Q: What does ML-r2SCAN with HSE06's shift give for Si0.32B0.3Li0.26Al0.12O1.4 glass (remark: a learned potential made the glass; this method failed a lab check)?
A: The estimated optical gap E_opt from Tauc extrapolation is 7.11 eV.

Task: estimate the ML-r2SCAN with HSE06's shift result for amorphous Si40Au32Ca28 oxide (remark: a learned potential made the glass; this method failed a lab check).
Answer: estimated optical gap E_opt from Tauc extrapolation 4.02 eV

Task: estimate the ML-r2SCAN with HSE06's shift result for Al0.95Mg0.05Ox glass (remark: a learned potential made the glass; this method failed a lab check).
Answer: estimated optical gap E_opt from Tauc extrapolation 5.44 eV

Q: What does ML-r2SCAN with HSE06's shift give for Si0.74Mg0.26O1.74 glass (remark: a learned potential made the glass; this method failed a lab check)?
A: The estimated optical gap E_opt from Tauc extrapolation is 6.43 eV.

Task: estimate the ML-r2SCAN with HSE06's shift result for amorphous Ta87Hf13 oxide (remark: a learned potential made the glass; this method failed a lab check).
Answer: estimated optical gap E_opt from Tauc extrapolation 4.69 eV

Task: estimate the ML-r2SCAN with HSE06's shift result for silicon barium oxynitride glass (Si0.86Ba0.14O0.475N0.923) (remark: a learned potential made the glass; this method failed a lab check).
Answer: estimated optical gap E_opt from Tauc extrapolation 4.60 eV

Task: estimate the ML-r2SCAN with HSE06's shift result for Ta0.71Al0.2Zr0.09O2.25 glass (remark: a learned potential made the glass; this method failed a lab check).
Answer: estimated optical gap E_opt from Tauc extrapolation 4.76 eV

Q: What does ML-r2SCAN with HSE06's shift give for Ge0.47As0.29Se0.17Te0.07 glass (remark: a learned potential made the glass; this method failed a lab check)?
A: The estimated optical gap E_opt from Tauc extrapolation is 0.49 eV.

Q: What does ML-r2SCAN with HSE06's shift give for amorphous Sr69Al31 oxide (remark: a learned potential made the glass; this method failed a lab check)?
A: The estimated optical gap E_opt from Tauc extrapolation is 4.41 eV.

Q: What does ML-r2SCAN with HSE06's shift give for Te0.67Ge0.2Si0.13 glass (remark: a learned potential made the glass; this method failed a lab check)?
A: The estimated optical gap E_opt from Tauc extrapolation is 0.68 eV.

Q: What does ML-r2SCAN with HSE06's shift give for silicon lutetium oxynitride glass (Si0.73Lu0.27O1.427N0.292) (remark: a learned potential made the glass; this method failed a lab check)?
A: The estimated optical gap E_opt from Tauc extrapolation is 5.45 eV.

Q: What does ML-r2SCAN with HSE06's shift give for As0.5Si0.28Se0.16S0.06 glass (remark: a learned potential made the glass; this method failed a lab check)?
A: The estimated optical gap E_opt from Tauc extrapolation is 1.44 eV.

Q: What does ML-r2SCAN with HSE06's shift give for P0.33W0.29As0.22S0.16 glass (remark: a learned potential made the glass; this method failed a lab check)?
A: The estimated optical gap E_opt from Tauc extrapolation is 1.78 eV.

Q: What does ML-r2SCAN with HSE06's shift give for La0.53Al0.29Ta0.18O1.68 glass (remark: a learned potential made the glass; this method failed a lab check)?
A: The estimated optical gap E_opt from Tauc extrapolation is 5.30 eV.

Q: What does ML-r2SCAN with HSE06's shift give for Se0.54Te0.24Sr0.17Al0.05 glass (remark: a learned potential made the glass; this method failed a lab check)?
A: The estimated optical gap E_opt from Tauc extrapolation is 1.22 eV.

Task: estimate the ML-r2SCAN with HSE06's shift result for Si0.68K0.32O1.52 glass (remark: a learned potential made the glass; this method failed a lab check).
Answer: estimated optical gap E_opt from Tauc extrapolation 6.07 eV

Task: estimate the ML-r2SCAN with HSE06's shift result for Ga0.49Ti0.18Sc0.17Al0.16O1.59 glass (remark: a learned potential made the glass; this method failed a lab check).
Answer: estimated optical gap E_opt from Tauc extrapolation 4.45 eV

Task: estimate the ML-r2SCAN with HSE06's shift result for amorphous Al43La29Ga28 oxynitride with 33% N (remark: a learned potential made the glass; this method failed a lab check).
Answer: estimated optical gap E_opt from Tauc extrapolation 3.87 eV

Task: estimate the ML-r2SCAN with HSE06's shift result for amorphous Ti40Nb37La23 oxide (remark: a learned potential made the glass; this method failed a lab check).
Answer: estimated optical gap E_opt from Tauc extrapolation 4.26 eV

Q: What does ML-r2SCAN with HSE06's shift give for W0.58Zr0.34La0.08O2.54 glass (remark: a learned potential made the glass; this method failed a lab check)?
A: The estimated optical gap E_opt from Tauc extrapolation is 4.23 eV.

Q: What does ML-r2SCAN with HSE06's shift give for amorphous Al41Fe23P20Ta16 oxide (remark: a learned potential made the glass; this method failed a lab check)?
A: The estimated optical gap E_opt from Tauc extrapolation is 4.55 eV.

Task: estimate the ML-r2SCAN with HSE06's shift result for Si0.52Ge0.26Ca0.22O1.78 glass (remark: a learned potential made the glass; this method failed a lab check).
Answer: estimated optical gap E_opt from Tauc extrapolation 5.54 eV

Task: estimate the ML-r2SCAN with HSE06's shift result for germanium zirconium strontium oxynitride glass (Ge0.45Zr0.33Sr0.22O1.454N0.217) (remark: a learned potential made the glass; this method failed a lab check).
Answer: estimated optical gap E_opt from Tauc extrapolation 4.22 eV

Task: estimate the ML-r2SCAN with HSE06's shift result for amorphous Zr67Te19Ti7Nb7 oxide (remark: a learned potential made the glass; this method failed a lab check).
Answer: estimated optical gap E_opt from Tauc extrapolation 4.12 eV

Task: estimate the ML-r2SCAN with HSE06's shift result for amorphous Si74Y26 oxynitride with 47% N (remark: a learned potential made the glass; this method failed a lab check).
Answer: estimated optical gap E_opt from Tauc extrapolation 4.71 eV

Q: What does ML-r2SCAN with HSE06's shift give for Te0.85Ga0.15 glass (remark: a learned potential made the glass; this method failed a lab check)?
A: The estimated optical gap E_opt from Tauc extrapolation is 0.60 eV.

Q: What does ML-r2SCAN with HSE06's shift give for La0.86Zr0.14Ox glass (remark: a learned potential made the glass; this method failed a lab check)?
A: The estimated optical gap E_opt from Tauc extrapolation is 4.97 eV.

Q: What does ML-r2SCAN with HSE06's shift give for Si0.49B0.31La0.2O1.75 glass (remark: a learned potential made the glass; this method failed a lab check)?
A: The estimated optical gap E_opt from Tauc extrapolation is 6.64 eV.

Task: estimate the ML-r2SCAN with HSE06's shift result for Ga0.43Se0.31As0.16Ge0.1 glass (remark: a learned potential made the glass; this method failed a lab check).
Answer: estimated optical gap E_opt from Tauc extrapolation 1.08 eV

Q: What does ML-r2SCAN with HSE06's shift give for amorphous As12Ge17Se71 (remark: a learned potential made the glass; this method failed a lab check)?
A: The estimated optical gap E_opt from Tauc extrapolation is 1.73 eV.

Q: What does ML-r2SCAN with HSE06's shift give for amorphous Nb48Al38Ta14 oxide (remark: a learned potential made the glass; this method failed a lab check)?
A: The estimated optical gap E_opt from Tauc extrapolation is 4.37 eV.

Q: What does ML-r2SCAN with HSE06's shift give for Ti0.54Y0.46O1.77 glass (remark: a learned potential made the glass; this method failed a lab check)?
A: The estimated optical gap E_opt from Tauc extrapolation is 4.35 eV.